InY₃O₆ (R3) was studied in ML-r²SCAN (remark: without LO-TO splitting), where its highest optical phonon frequency at Γ equals 589 cm^-1.
PrTlS₂ (P2₁3) was studied in ML-r2SCAN+rVV10 (remark: without LO-TO splitting), where its highest optical phonon frequency at Γ equals 269 cm^-1.
Within ML-r²SCAN, ZnHf (Cmcm) (remark: without LO-TO splitting) is found to have a highest optical phonon frequency at Γ of 220 cm^-1.
tetragonal HgAg₂I₄ was studied in ML-r2SCAN+rVV10 (remark: without LO-TO splitting), where its highest optical phonon frequency at Γ equals 135 cm^-1.
Ru₉Sc₂Y₄N₁₈ (P-1) was studied in ML-r²SCAN (remark: without LO-TO splitting), where its highest optical phonon frequency at Γ equals 825 cm^-1.
Zn3(PO4)2 (Aea2) was studied in ML-r²SCAN (remark: without LO-TO splitting), where its highest optical phonon frequency at Γ equals 1150 cm^-1.
Sn₂Mg₃O₇ (Cmc2₁) was studied in ML-r2SCANh (remark: without LO-TO splitting), where its highest optical phonon frequency at Γ equals 734 cm^-1.
Ir₂ThSi₂ (I4/mmm) was studied in ML-r²SCAN (remark: without LO-TO splitting), where its highest optical phonon frequency at Γ equals 435 cm^-1.
Within ML-r²SCAN, SnSr₂O₄ (I4/mmm) (remark: without LO-TO splitting) is found to have a highest optical phonon frequency at Γ of 697 cm^-1.
Bi₄Ni₄Sc₂Hf (I-42m) was studied in ML-r²SCAN (remark: without LO-TO splitting), where its highest optical phonon frequency at Γ equals 238 cm^-1.
Fe₃ZnN₄ (P-43m) was studied in ML-r²SCAN (remark: without LO-TO splitting), where its highest optical phonon frequency at Γ equals 667 cm^-1.
Within ML-r2SCAN+rVV10, Bi₄Pt₃Mg₃ (I-43d) (remark: without LO-TO splitting) is found to have a highest optical phonon frequency at Γ of 207 cm^-1.